Neural-network predictions for possibly hypothetical materials (not first-principles results):

ordered Zn₀.₅Cd₀.₅GaNO in Pca2₁ was studied in ML-r2SCAN+rVV10, where its shear modulus equals 58 GPa.

The (010) surface of CoPd5Se4 in I222 was studied in ML-r2SCAN+rVV10, where its work function equals 5.22 eV.